Machine-learning estimates for materials that may not exist.

When the VTi3O6 (11-20) surface (R3) is calculated with ML-r²SCAN, the surface energy is 1.51 J/m2.

When the GaHfRu2 (111) surface (Fm-3m) is calculated with ML-r²SCAN, the surface energy is 2.53 J/m2.

When the (001) surface of Ti3Nb (Pmmn) is calculated with ML-r²SCAN, the surface energy is 2.07 J/m2.

When the Ta3Co (213) surface (I4/mmm) is calculated with ML-r²SCAN, the surface energy is 2.84 J/m2.